InGaAs2(001) covered by HfNi2Ga
functional: ML-r²SCAN with HSE06 band edges
remark: this method failed a lab check
φBn: -0.2 eV

InAlP2(001) covered by VPt2
functional: ML-r²SCAN with HSE06 band edges
remark: this method failed a lab check
φBn: 1.1 eV

La2Ni3 on F-terminated diamond(111)
functional: ML-r²SCAN with HSE06 band edges
remark: this method failed a lab check
φBn: 0.5 eV

6H-SiC(000-1) covered by Ca5Ag3
functional: ML-r²SCAN with HSE06 band edges
remark: this method failed a lab check
φBn: 2.2 eV

AlN(000-1) covered by TiNi3
functional: ML-r²SCAN with HSE06 band edges
remark: this method failed a lab check
φBn: 2.4 eV

diamond(111) covered by YPd3
functional: ML-r²SCAN with HSE06 band edges
remark: this method failed a lab check
φBn: 4.1 eV

c-BN(110) covered by Nb3Au
functional: ML-r²SCAN with HSE06 band edges
remark: this method failed a lab check
φBn: 3.0 eV

ScRh on Si(111), with segregated Al
functional: ML-r²SCAN with HSE06 band edges
remark: this method failed a lab check
φBn: 0.4 eV

CoAl on H-terminated diamond(001)
functional: ML-r²SCAN with HSE06 band edges
remark: this method failed a lab check
φBn: 4.9 eV

Os on diamond(001)
functional: ML-r²SCAN with HSE06 band edges
remark: this method failed a lab check
φBn: 4.4 eV

AlN(10-10) covered by SrGe
functional: ML-r²SCAN with HSE06 band edges
remark: this method failed a lab check
φBn: 2.2 eV

TaRh3 on c-BN(110)
functional: ML-r²SCAN with HSE06 band edges
remark: this method failed a lab check
φBn: 3.0 eV

Ta3Sn on AlN(10-10)
functional: ML-r²SCAN with HSE06 band edges
remark: this method failed a lab check
φBn: 2.6 eV

VPd3 on AlGaN2(000-1)
functional: ML-r²SCAN with HSE06 band edges
remark: this method failed a lab check
φBn: 2.4 eV

ZnO(0001) covered by ZrC
functional: ML-r²SCAN with HSE06 band edges
remark: this method failed a lab check
φBn: -0.3 eV

AlGaSb2(001) covered by Mo2N
functional: ML-r²SCAN with HSE06 band edges
remark: this method failed a lab check
φBn: 0.5 eV

AlGaN2(000-1) covered by TiB
functional: ML-r²SCAN with HSE06 band edges
remark: this method failed a lab check
φBn: 1.0 eV

AlN(0001) covered by Zr3Co
functional: ML-r²SCAN with HSE06 band edges
remark: this method failed a lab check
φBn: 2.7 eV

β-Ga2O3(100) covered by Ta2Si
functional: ML-r²SCAN with HSE06 band edges
remark: this method failed a lab check
φBn: 0.3 eV

CdS(0001) covered by Be2Fe
functional: ML-r²SCAN with HSE06 band edges
remark: this method failed a lab check
φBn: -0.3 eV

TiNi3 on SiGe(110)
functional: ML-r²SCAN with HSE06 band edges
remark: this method failed a lab check
φBn: 0.6 eV

GaN(10-10) covered by NbIr
functional: ML-r²SCAN with HSE06 band edges
remark: this method failed a lab check
φBn: 0.8 eV

4H-SiC(0001) covered by PdSn4
functional: ML-r²SCAN with HSE06 band edges
remark: this method failed a lab check
φBn: 1.4 eV

TiB on ZnO(10-10)
functional: ML-r²SCAN with HSE06 band edges
remark: this method failed a lab check
φBn: -0.2 eV